A fitted model's guesses for known or invented materials (not simulated directly):

Q: What does ML-r²SCAN give for BaEuWO5 (Pnma)?
A: The rigidity modulus is 51 GPa.

Q: What does ML-r²SCAN give for Re3Cr on amorphous Al2O3 (remark: a learned potential made the glass)?
A: The unrelaxed work of separation is 2.39 J m-2.

Task: estimate the ML-r²SCAN result for NbSe$_8$V(110) surface (P422).
Answer: electron work function 4.72 eV

Task: estimate the ML-r²SCAN result for the 3C-SiC(110)–ScCu$_2$Ga interface.
Answer: interfacial energy per unit area (γ$_{int}$) 1.65 J m-2

Q: What does ML-r2SCAN+rVV10 give for thortveitite-type Y$_2$Si$_2$O$_7$(110) with a Sb(0001) overlayer (remark: this method failed a lab check)?
A: The work of interfacial separation per unit area is 0.35 J m-2.

Task: estimate the ML-r2SCAN+rVV10 result for N$_4$Zr$_3$ (I$\bar{4}$3d).
Answer: estimated band gap E$_g$ 1.03 eV

Task: estimate the ML-GGA-PBEsol result for the (201) surface of MnSi (P213).
Answer: surface formation energy 2.71 J m-2

Q: What does ML-r²SCAN give for Al$_2$InZr(221) surface (P4/mmm)?
A: The electron work function is 4.10 eV.

Task: estimate the ML-r²SCAN result for Pd$_3$RhSb$_2$ (Ibam).
Answer: ΔH$_f$ -0.42 eV atom⁻¹

Q: What does an ML model of the study of adsorption in HSE06+D4 (starting from r2SCAN's structures) give for the (001) surface of Ba4HgP4 (Cmce)?
A: The E$_{ads}$(H) from HSE06+D4 is -0.04 eV.

Task: estimate the ML-r2SCAN+rVV10 result for non-crystalline Y$_{12.8}$Lu$_{12.4}$Si$_9$Hf$_{3.4}$O$_{62.5}$ (remark: a learned potential made the glass).
Answer: per-atom formation energy -3.61 eV atom⁻¹

Q: What does ML-HSE06 + SOC give for InAs0.75P0.25/In0.5625Al0.4375As0.8125Sb0.1875 on Zn0.125Cd0.875Se(001) (remark: this method failed a lab check)?
A: The conduction band offset ΔE$_c$ (positive if lower in the first layer) is 0.48 eV.

Q: What does ML-r2SCAN+rVV10 give for non-crystalline LaGeAsSe (atomic ratio La:Ge:As:Se = 16:31:26:27) (remark: a learned potential made the glass)?
A: The Young's modulus of elasticity is 42.0 GPa.

Task: estimate the ML-r2SCAN+rVV10 result for Ge$_2$La$_6$Se$_3$Sn(031) surface (Immm).
Answer: electron work function 3.34 eV

Q: What does ML-r2SCAN+rVV10 give for hexagonal CuScO$_2$(10$\bar{1}$0) covered by tetragonal Sn(100) (remark: this method failed a lab check)?
A: The interface separation energy is 0.60 J m-2.

Q: What does ML-r²SCAN give for the (10-110) surface of Th2Zr3Hg4B8 (R-3m)?
A: The electron work function is 3.66 eV.